These calculated values have been blurred a little, so none is exact

* 4H-SiC (space group P63mc), C on Si's site next to interstitial H: approximate HSE06 binding energy of the complex (EF = Ev + Eg/2, > 0 is attractive) 1.7 eV